Surrogate-model predictions

Q: What does surrogate r2SCAN+rVV10 give for Fm-3m Ir(100) on P-6m2 NbN(10-11)?
A: The work of separation W_sep is 5.03 J/m^2.

Q: What does surrogate r2SCAN+rVV10 give for a Pm-3m Ni3Si(111)/P6_3/mmc LiNbO2(0001) stack (remark: this method failed a lab check: work of separation)?
A: The work of separation W_sep is 1.1 J/m^2.

Q: What does surrogate r2SCAN+rVV10 give for a Pm-3m ErMg(110)/Pm-3m Fe4N(110) stack?
A: The work of separation W_sep is 3.58 J/m^2.

Q: What does surrogate r2SCAN+rVV10 give for Cmcm InPO4(011) on I41/a AgTcO4(001)?
A: The work of separation W_sep is 0.89 J/m^2.

Q: What does surrogate r2SCAN+rVV10 give for a Pb(111) coating on Y-terminated aluminium diboride-structured YB2(11−21) (remark: this method has passed no lab check, and failed one on pairs that react)?
A: The work of separation W_sep is 1.47 J/m^2.

Q: What does surrogate r2SCAN+rVV10 give for Fm-3m Co(111) on P63/mmc Ti2GaN(0001)?
A: The work of separation W_sep is 5.28 J/m^2.

Q: What does surrogate r2SCAN+rVV10 give for a Ti(0001) coating on C40-structured TaSi2(10−11) (remark: this method has passed no lab check, and failed one on pairs that react)?
A: The work of separation W_sep is 4.3 J/m^2.

Q: What does surrogate r2SCAN+rVV10 give for P63/mmc Zr(10-10) on P6/mmm ScB2(11-20)?
A: The work of separation W_sep is 4.2 J/m^2.

Q: What does surrogate r2SCAN+rVV10 give for a R3c BiFeO3(11-20)/F-43m LuNiSb(110) stack?
A: The work of separation W_sep is 2.31 J/m^2.

Q: What does surrogate r2SCAN+rVV10 give for an I-43m Pd16S7(110)/Im-3 CoSb3(110) stack (remark: this method failed a lab check: work of separation)?
A: The work of separation W_sep is 2.55 J/m^2.

Q: What does surrogate r2SCAN+rVV10 give for a P4_2/mnm CoGa3(111)/P6_3/mmc Al5C3N(0001) stack (remark: this method failed a lab check: work of separation)?
A: The work of separation W_sep is 1.18 J/m^2.

Q: What does surrogate r2SCAN+rVV10 give for a P6_3/mmc WB2(0001)/F-43m AlAs(110) stack (remark: this method failed a lab check: work of separation)?
A: The work of separation W_sep is 2.88 J/m^2.